Estimates for ideal, clean interfaces

Within ML-estimated r²SCAN+rVV10, MgPd(110) (Pm-3m) deposited on Pb2O3(100) (P21/c) (remark: this method failed a lab check: work of separation) is found to have a work per unit area to separate the interface into two free surfaces of 1.9 J m-2.